Source of all values: a machine-learned model estimating the named method's output, not calculations or measurements. Some random noise has been added.

Note that the ML-predicted DFT-r2SCAN best-site segregation energy for the Te_Si substitutional defect located at the Si(001)/Ni₃Ge (Cu3Au type) boundary (remark: an idealized interface) is -1.6 eV.
With ML-predicted DFT-HSE06, the pairing energy for neutral pair from neutral constituents (energy cost of separating the pair) for the sodium-titanium pair (Na_{i}–Ti_{i}) in zinc telluride is 1.0 eV.
The ML-predicted DFT-r2SCAN value of the segregation energy (energy change on moving the dopant from inside the semiconductor to its most stable interface site) for Se substituting for Ge at the boundary between Ge(110) and a film of Mo (remark: an idealized interface) is -3.02 eV.
With exchange and correlation described by ML-predicted DFT-r2SCAN, the interfacial dopant segregation energy for the Fe interstitial at the interface between Tl and Ge(001) (remark: an idealized interface) is -0.71 eV.
Within ML-predicted r2SCAN+rVV10, the relaxed work of separation for the Al(001)-on-Mo₂C(110) (ζ-Fe2N type) interface carrying 13.4 atoms/nm² of Mg (remark: this method has passed no lab check, and failed one on pairs that react) comes to 1.9 J/m^2.
Checked the ML-predicted DFT-r2SCAN minimum segregation energy (interface minus semiconductor interior, at the most favourable site) for one Co atom in an interstitial position at the interface that Si(111) forms with PtGa₂ (remark: an idealized interface) and got -1.6 eV.
[ML-predicted DFT-HSE06] The pair binding energy (energy released on pairing) for neutral pair from neutral constituents for the Bi_Ge–Co_Ge complex in diamond-cubic germanium is 1.5 eV.
Density functional theory with ML-predicted DFT-r2SCAN puts the relaxed separation energy per unit area for TiN(001) bonded to YF₃(010) (β-YF3 type) with 0.62 ML of H in between (remark: not checked against measurements) at about 0.2 J/m^2.
ML-predicted DFT-r2SCAN | Mn at an interstitial site at the boundary between SiGe(110) and a film of Pt₂Si (remark: an idealized interface) | segregation energy (dopant energy at the best interface site minus that inside the semiconductor) | -2.5 eV
The pair binding energy (positive if bound) for neutral pair from neutral constituents for the Sb-Cr pair (Sb_O–Crᵢ) in theta-Al₂O₃, according to ML-predicted DFT-HSE06, is about 4.33 eV.
Question: For Ru on Sn's site next to interstitial Ru in rutile SnO2 (P42/mnm), what is the pair binding energy for neutral defects (energy cost of separating the pair) in ML-predicted DFT-HSE06? Answer: about 2.6 eV.
